Values estimated by a neural network for real and hypothetical materials:

Calculations on the (02-21) surface of BaSr3Ca4Ga16Ir16 (space group P-3m1) with ML-r²SCAN yield a work function Φ of 3.54 eV.

With ML-r2SCAN with HSE06's shift, we obtain for Na-Mg-Si-Al-O glass (cation ratio Na:Mg:Si:Al = 47:26:17:10) (remark: a learned potential made the glass; this method failed a lab check) an estimated optical gap E_opt from Tauc extrapolation of 4.49 eV.

With ML-HSE06, we obtain for NbV4N2 (space group C2/m) an estimated energy band gap of 0.00 eV.

Calculations on SrLi2USiO7 (space group C2/m) with ML-HSE06 yield a static ε_r of 10.4.

Calculations on interstitial Li in Bi3O2S3 (space group I4/mmm) with an ML model of the study of a defect (r2SCAN+rVV10, against HSE06's band edges) (remark: further charges may be stable) yield a formation energy of the defect with the Fermi level at mid-gap, under growth conditions that favour it of 1.14 eV.

With ML-r²SCAN, we obtain for an YTe/ZnTe (001) Schottky contact an energy per unit interface area of -0.44 J m⁻².

With ML-r2SCAN+rVV10, we obtain for hexagonal WSe2 (0001) grown on hexagonal Ti5Si3 (10-11) (remark: this method failed a lab check) a work of separation (WoS) of 1.14 J m⁻².

With ML-r²SCAN, we obtain for Ca2In on InP(001) an energy per unit interface area of -1.08 J m⁻².

Calculations on SrInSe2Br (space group P-42_1c) with ML-HSE06 yield an estimated energy band gap of 2.44 eV.

Calculations on BiCl3 (space group C2/m) with ML-r2SCAN and r2SCAN+rVV10 yield a static ε_r of 11.4.

Calculations on Rb2ZnSnO4(001) surface (space group I-42m) (from the bulk band edges) with ML-r²SCAN yield an ionization potential of 3.34 eV.

Calculations on Ca2PBr(01-12) surface (space group R-3m) with ML-r2SCAN+rVV10 yield an E_surf of 0.64 J m⁻².

Calculations on Zn0.1875Cd0.8125Se/GaAs0.1875Sb0.8125 on GaSb(001) with ML-HSE06 with spin–orbit coupling (remark: this method failed a lab check) yield a hole barrier from Zn0.1875Cd0.8125Se into GaAs0.1875Sb0.8125 of -1.35 eV.

With ML-r2SCAN+U, we obtain for Li5Mn5O12 (space group C2/m) a m_h of 6.6 mₑ.

With ML-r2SCAN+rVV10, without spin-orbit coupling, over all directions, we obtain for TiSn2S6 (space group I-4) an effective mass of electrons of 1.22 mₑ.

Calculations on Zn3O2F2 (space group P21/c) with ML-r2SCAN and HSE06 yield an optical permittivity ε_opt of 3.09.